Surrogate-model predictions

When the Cr–F complex (Crᵢ–Fᵢ) in diamond cubic elemental silicon (space group Fd3̄m) is calculated with estimated HSE06, the E_bind (energy released on pairing) for neutral pair from neutral constituents is 1.73 eV. When the Ca–Mo complex (Ca_Ga–Mo_Ga) in monoclinic gallium sesquioxide is calculated with ML-HSE06, the E_bind (energy released on pairing) for Fermi level at the host's own trapped hole's level is 0.57 eV. When the Sc–Ta complex (Sc_Al–Ta_Al) in w-aluminium nitride is calculated with ML-HSE06 (remark: shallow levels aren't counted), the (0/-) charge transition level above the VBM is 5.28 eV. We ran ML-HSE06 on the Ga–O complex (Ga_C–Oᵢ) in 4H-carborundum (remark: shallow levels aren't counted) and found that its (2+/+) charge transition level above the VBM is 0.28 eV. When the Cd–Ta complex (Cd_Zr–Ta_Zr) in monoclinic zirconium(IV) oxide (space group P2₁/c) is calculated with ML-estimated HSE06, the E_bind (energy released on pairing) for (Cd_Zr–Ta_Zr)•• from Cd_Zr• + Ta_Zr• is 0 eV. When the Li–C complex (Li_Ga–Cᵢ) in alpha-gallium mononitride is calculated with ML-estimated HSE06, the E_bind (energy released on pairing) for (Li_Ga–Cᵢ)•• from Li_Ga× + Cᵢ•• is 3.26 eV. When the Ba–In complex (Ba_Ce–In_Ce) in ceria (ceric oxide) (space group Fm3̄m) is calculated with estimated HSE06 (remark: shallow levels aren't counted), the (-/2-) charge transition level above the VBM is 1.37 eV. When diffusion of interstitial Co in bixbyite diindium trioxide (q = +1) is calculated with ML-estimated r2SCAN, the migration barrier is 0.91 eV. We ran estimated HSE06 on the Al–Mg complex (Al_Ti–Mg_Ti) in tetragonal strontium titanium trioxide (remark: shallow levels aren't counted) and found that its (0/-) charge transition level above the VBM is 0.6 eV. We ran ML-estimated HSE06 on the Al–Na complex (Al_Si–Na_Si) in disilicon dinitride oxide (Si₂N₂O) (space group Cmc2₁) (remark: shallow levels aren't counted) and found that its (3-/4-) charge transition level above the VBM is 3.99 eV. We ran ML-predicted HSE06 on K on B's site next to a vacancy of As in cubic BAs (space group F-43m) (remark: shallow levels aren't counted) and found that its (0/-) charge transition level above the VBM is 0.87 eV. When Ge on C's site next to interstitial O in C (space group Fd-3m) is calculated with ML-predicted HSE06, the E_bind (energy released on pairing) for (Ge_C–Oᵢ)′′ from Ge_C× + Oᵢ′′ is 0.66 eV.